Surrogate-model predictions

- tetragonal FePt (001)/cubic LuMg (100) interface: ML-predicted r2SCAN+rVV10 work of separation (WoS) 3.91 J/m^2
- rock-salt InTe (111)/rhombohedral Ga2O3 (10-11) interface: ML-predicted r2SCAN+rVV10 (remark: this method failed a lab check: work of separation) work of separation (WoS) 0.92 J/m^2
- Fe(110) on Sb2O3(100) (valentinite structure): ML-predicted r2SCAN+rVV10 (remark: this method failed a lab check: a work of adhesion's change between two substrates) interfacial cleavage energy 0.98 J/m^2
- Pm-3n Nb3Sn(111) on Pnma BiCuS2(001): ML-predicted r2SCAN+rVV10 (remark: this method failed a lab check: work of separation) work of separation (WoS) 3.1 J/m^2
- cubic Si (111)/rhombohedral RbHoO2 (10-11) interface: ML-predicted r2SCAN+rVV10 work of separation (WoS) 1.27 J/m^2
- P6/mmm SrPd5(10-10) on P21/m TiS3(001): ML-predicted r2SCAN+rVV10 (remark: this method failed a lab check: work of separation) work of separation (WoS) 1.32 J/m^2
- bcc Ta (100)/orthorhombic SiSe2 (010) interface: ML-predicted r2SCAN+rVV10 (remark: this method failed a lab check: work of separation) work of separation (WoS) 2.46 J/m^2
- tetragonal FeNi (001)/tetragonal RuIn3 (001) interface: ML-predicted r2SCAN+rVV10 (remark: this method failed a lab check: work of separation) work of separation (WoS) 2.39 J/m^2